Predictions of a model fitted to DFT for possibly hypothetical materials (not first-principles results).

Crystal; Space group; Case; Theory; Remark; Result
TaNb2SnS6; I-42m; (102) surface; ML-r²SCAN; -; workfunction 4.70 eV
F₂Sr; Fm3̄m, #225; F self-interstitial; ML-r²SCAN with HSE06 band edges; further charges may be stable; acceptor ionization energy (0/1−) 2.16 eV
AcBiK₂Se₄; P2/m, #10; -; ML-r²SCAN+rVV10; -; effective mass of electrons 0.35 m0
a-Ta₀.₅₂Si₀.₂₆Sr₀.₂₂O₂.₀₄; -; -; ML-r²SCAN; a learned potential made the glass; dielectric constant κ (static) 12.5
F₆NbO₂Ta; Pbam, #55; neutral Nb vacancy, Nb-rich; ML-r²SCAN+rVV10; -; E_form 16.37 eV
BaCuFeO3; P-1; -; ML-r²SCAN+U; -; effective mass of electrons 7.6 m0
Al₄Ir; P3₁21, #152; -; ML-r²SCAN; -; G 76 GPa
Ag₄Hf₅Sc; P4/mmm, #123; -; ML-r²SCAN; -; plasma frequency ω_p 3.47 eV
K2AgSnBr5; Cmc21; -; ML-r²SCAN+rVV10; -; effective mass of electrons 0.70 m0
a-Nb–W–Mo (70 at.% Nb, 17 at.% W and 13 at.% Mo); -; -; ML-r²SCAN; "a learned potential made the glass; the modulus is about 15% above a fully relaxed glass's"; Young modulus 123 GPa
Al₃CsP₂Se₂ (001); P4̄m2, #115; -; ML-r²SCAN+rVV10; -; E_vac − E_VBM 1.68 eV
B₄CrMg₄Nb₃; Pmn2₁, #31; -; ML-r²SCAN; -; heat of formation -0.34 eV per atom
NaCaScGeO5; Cmme; temperature: 300; ML-r²SCAN; -; average lattice thermal conductivity κ_L at 300 K without isotope scattering (Boltzmann transport equation, r2SCAN) 3.8 W/mK
Zn0.1875Mg0.8125Se/AlAs on GaAs(001); -; -; ML-HSE06+SOC; this method failed a lab check; barrier height for electrons going from Zn₀.₁₈₇₅Mg₀.₈₁₂₅Se to AlAs -0.02 eV
B₄CrSr; Pbam, #55; -; ML-r²SCAN; -; plasma frequency ω_p 1.12 eV
PdTe2 on β-Ga2O3(001); -; -; ML-r²SCAN; -; interface energy 1.42 J/m^2
two-layer CuS₂Br slab; -; -; ML-r²SCAN+rVV10; this method failed a lab check; interlayer separation energy 0.271 J/m^2
Sr3Cd2P2Se2; R-3m; -; ML-r²SCAN; -; estimated bandgap energy 1.57 eV
AuCa₂Ga₃Pd₄; P4̄m2, #115; -; ML-r²SCAN; -; plasma frequency ω_p 4.75 eV
a-Ge₀.₄₆Sb₀.₁₂Te₀.₄₂; -; -; ML-r²SCAN+rVV10; a learned potential made the glass; mass density (ρ) 5.60 g/cm³
Ag₇Ge₂Mg (001); I4/mmm, #139; -; ML-r²SCAN; -; surface energy σ 0.83 J/m^2
Be on InGaP2(110); -; -; ML-r²SCAN; -; interface energy 1.58 J/m^2
H₂Zr (210); Fm3̄m, #225; -; ML-r²SCAN; -; workfunction 3.30 eV
HfSe₅Y₂; Pnma, #62; -; ML-r²SCAN; -; effective mass of electrons 0.77 m0
PuSn₂; P1̄, #2; -; ML-r²SCAN; -; plasma frequency ω_p 2.08 eV
Li₃O₄Ta; P4̄3m, #215; -; ML-HSE06; -; estimated bandgap energy 6.85 eV
NaZr6C2; P-3m1; (10-12) surface; ML-GGA-PBEsol; -; surface energy σ 1.42 J/m^2
Pb2O3; P-31m; (0001) surface; ML-r²SCAN+rVV10; -; surface energy σ 0.37 J/m^2
I4/mcm Hf2Si(001) on C2/m TaAs2(20-1); -; -; ML-r²SCAN+rVV10; this method failed a lab check; work of interfacial separation 3.79 J/m^2
MgTe; F-43m; (100) surface, from the bulk band edges; ML-r²SCAN; -; E_vac − E_VBM 6.95 eV
Ba₂GaO₅Sc; Ima2, #46; Ga vacancy, in the growth that favours it most; ML-r²SCAN with HSE06 band edges; further charges may be stable; formation energy with the Fermi level at midgap 1.11 eV
crystalline NbRu in contact with a-Al₂O₃, with 7 interfacial O atoms per nm²; -; -; ML-r²SCAN; "a learned potential made the glass; this method failed a lab check"; effective work function of the metal on the dielectric 4.69 eV